A fitted model's guesses for materials that may not exist (not simulated directly)

compound	symmetry	functional	result
Cd1 Ga2 S3 Se1	P1	ML-r2SCAN	r2SCAN high-frequency relative permittivity 5.64
Ca-terminated CaZrO₃ (010)–Ta (110) interface	-	ML-r2SCAN+rVV10 with HSE06 band edges	n-type Schottky barrier 0.90 eV